Output of a DFT surrogate for possibly hypothetical materials (not simulated directly).

According to ML-r²SCAN, Sn5N10P2 [P-1] has a hole–LO-phonon Fröhlich coupling α_h of 2.59. At the ML-r²SCAN level, GaSr2O3Cl [P-3m1] shows a hole–LO-phonon Fröhlich coupling α_h of 6.4.